Surrogate-model predictions

[ML-predicted HSE06] α-quartz SiO2 in P3221, Ge-on-Si substitution as a nearest neighbour of a single Sr atom replacing Si: energy gain upon Ge_Si(0) + Sr_Si(+1) → Ge_Si–Sr_Si(+1) = 0.42 eV